According to ML-r²SCAN, monoclinic Ca3As2H12NCl9 (space group Cm) has an electronic permittivity of 2.85.
At the ML-HSE06, on the structure from r²SCAN+U level, tetragonal potassium cobalt niobium oxide K2CoNb2O7 (space group P-421m) shows an electronic permittivity of 3.44.